PdSc<sub>6</sub>As<sub>2</sub>S<sub>3</sub> (C2/m) was studied in ML-r2SCAN, where its ρλ along the most favorable axis equals 19.8 ×10⁻¹⁶ Ω m².
Within ML-r2SCAN, Rh<sub>2</sub>SrGe<sub>2</sub> (P4/mnc) is found to have a ρλ along the most favorable axis of 18.5 ×10⁻¹⁶ Ω m².
Within ML-r2SCAN, CuB2P2Pd16Au (C2/m) is found to have a ρλ along the most favorable axis of 14.7 ×10⁻¹⁶ Ω m².
Within ML-r2SCAN, Ti<sub>10</sub>Sb<sub>6</sub>P (P-31m) is found to have a ρλ along the most favorable axis of 19.7 ×10⁻¹⁶ Ω m².
ZnAuMg (P-6m2) was studied in ML-r2SCAN, where its ρλ along the most favorable axis equals 9.1 ×10⁻¹⁶ Ω m².
Nb6Mo5La (Immm) was studied in ML-r2SCAN, where its ρλ along the most favorable axis equals 9.3 ×10⁻¹⁶ Ω m².
Mg<sub>2</sub>Sr<sub>6</sub>As (P2<sub>1</sub>/c) was studied in ML-r2SCAN, where its ρλ along the most favorable axis equals 42.7 ×10⁻¹⁶ Ω m².
Li<sub>2</sub>Sc<sub>7</sub>S<sub>2</sub> (Imm2) was studied in ML-r2SCAN, where its ρλ along the most favorable axis equals 16.9 ×10⁻¹⁶ Ω m².